Machine-learning estimates, not calculations

crystal & method & remark & work of separation [J/m²] \\
\hline
Na (110) on an AlN (10−10) substrate & ML-predicted r²SCAN+rVV10 & this method failed its lab check & 1 \\
CoSi2 (111) deposited on PdSb2 (100) & ML-predicted r²SCAN+rVV10 & - & 1.6 \\
Ag (100) deposited on Pd2B (101) & ML-predicted r²SCAN+rVV10 & - & 2.4 \\
K3OI (110) deposited on BaF2 (110) & ML-predicted r²SCAN+rVV10 & - & 0.6 \\